Surrogate-model predictions

Ce(111) on HfSi2(101) (C49 structure); ML-r2SCAN+rVV10 (remark: this method has passed no lab check, and failed one on pairs that react); ideal work of separation (W_sep) 2.88 J m-2
rhombohedral RbLuS2(10-11)/rhombohedral KSmS2(10-11) interface; ML-r2SCAN+rVV10; separation work 1.08 J m-2
rhombohedral Bi4Se3(0001)/α-Pt2Si(101) interface; ML-r2SCAN+rVV10; separation work 1.12 J m-2
hexagonal Hf(10-10)/rock-salt LaBi(100) interface; ML-r2SCAN+rVV10; separation work 1.97 J m-2
Cmc21 BaMgF4(010) on I-43d Sc4C3(110); ML-r2SCAN+rVV10; separation work 1.22 J m-2
Fm-3m Rh2P(111) on Cmce Ga(100); ML-r2SCAN+rVV10; separation work 2.34 J m-2
hexagonal AlB2(10-12)/hexagonal Zr5Al3C(10-10) interface; ML-r2SCAN+rVV10; separation work 3.33 J m-2
tetragonal SrHBr(001)/xenotime TbPO4(110) interface; ML-r2SCAN+rVV10; separation work 0.38 J m-2